Estimates for ideal, clean interfaces

## CaTi2O4(001) (Cmcm) covered by Cr(100) (Im-3m)
estimated r²SCAN+rVV10 results
work per unit area to separate the interface into two free surfaces: 2.09 J m⁻²

## Nb2B3(010) (Cmcm) covered by BaAg5(11-21) (P6/mmm)
estimated r²SCAN+rVV10 results
work per unit area to separate the interface into two free surfaces: 2.42 J m⁻²